README: all listed values are machine-learned estimates of what the stated method would give and should not be cited as calculations or measurements. Some random noise has been added.

The surrogate HSE06 data give the binding energy Eb (neutral pair from neutral constituents, > 0 is attractive) for a vacancy of O next to interstitial Co in hexagonal La2O3 (P-3m1) as 1.72 eV.
For Be on Y's site next to Si on Y's site in cubic Y2O3 (Ia-3), we find the surrogate HSE06 pair binding energy (energy cost of separating the pair) for neutral pair from neutral constituents to be 4.8 eV.
For reference, the surrogate HSE06 E_b (neutral pair from neutral constituents, energy cost of separating the pair) for the Hf_Sn-Pt_Sn complex in rutile tin(IV) oxide is about -0.07 eV.
The table lists the surrogate HSE06 Eb for neutral pair from neutral constituents (> 0 is attractive) for the V_Cd–Cu_Cd center in cubic CdTe as -0.1 eV.
Surrogate HSE06 puts the defect-pair binding energy (all species neutral, positive for attraction) for Ba substituting for Mo and one Pt atom adsorbed on the sheet on neighbouring sites in MoSe2 monolayer at about 2.44 eV.
Q: What is the surrogate HSE06 binding energy of the complex (positive if bound) for neutral defects for an Al–Mn defect pair (Al_i–Mn_i) in CuAu-type In0.5Ga0.5As (ordered alloy)? A: 1.2 eV.
Next is a complex of interstitial oxygen and gold substituting for strontium in tetragonal strontium titanate, where surrogate HSE06 puts the binding energy of the complex (neutral pair from neutral constituents, positive if bound) at 0.38 eV.
At the surrogate HSE06 level, the pairwise binding energy for WS2 monolayer containing the N_S substitutional defect and the Cd_W substitutional defect as nearest neighbours (remark: all defects neutral) is 1.2 eV.
Checked the surrogate HSE06 binding energy (neutral pair from neutral constituents, positive means attraction) for the N_i-Pd_i associate in cassiterite (SnO2) and got about 2.8 eV.
Note that the surrogate HSE06 association energy for neutral defects (isolated defects minus complex) for the complex formed by a Co substitutional on B and Pd in an interstitial position in zinc blende boron nitride is 2.5 eV.
If you need the complex binding energy for neutral defects (positive means attraction) for an indium dopant on a zinc site neighboring a nickel dopant on a zinc site in wurtzite zinc(II) oxide, surrogate HSE06 gives about 1.1 eV.
Density functional theory with surrogate HSE06 puts the binding energy of the complex for neutral defects (positive = bound) for a Ni_i-Cr_i pair in C-type Sc2O3 at about 1.65 eV.
In surrogate HSE06, the binding energy of the complex (> 0 is attractive) for neutral defects associated with the Mn-Hf pair (Mn_i–Hf_i) in zinc blende GaSb (F-43m, #216) is 1.80 eV.
